Surrogate-model predictions

Task: estimate the estimated HSE06 result for a Be_Ga substitution paired with P replacing an As atom in CuAu-I ordered InGaAs2 (an ordered alloy).
Answer: fixed-charge binding energy for Be_Ga(-1) + P_As(0) → Be_Ga–P_As(-1) -0.02 eV